Estimates for ideal, clean interfaces

ML-predicted r2SCAN+rVV10 run on PdSb2 (111)/TbMg (111) interface finished: work of separation W_sep = 2.92 J/m^2
ML-predicted r2SCAN+rVV10 run on Co (0001) coating on VSi2 (0001) (remark: this method has passed no lab check, and failed one on pairs that react) finished: work of separation W_sep = 4.43 J/m^2